formula & space group & case & method & remark & result \\
\hline
CaPd₁₂Zr₃ & P4/mmm, tetragonal & - & ML-r²SCAN & - & bare plasma frequency ωpl 3.2 eV \\
Y₂PdAl₃ & Fmmm, orthorhombic & - & ML-r²SCAN & - & intrinsic resistivity at 300 K 36 μΩ cm \\
LaNbSn₂ & C2/m, monoclinic & (311̄)-oriented surface & ML-BEEF-vdW, on RPBE's structures & - & O adsorption energy (BEEF-vdW) -1.8 eV \\
SrGe₂P₂ & P4₂mc, tetragonal & O(P) center & ML-HSE06 & further charges may be stable & charge-state transition level (+1/0) referenced to the VBM 0.8 eV \\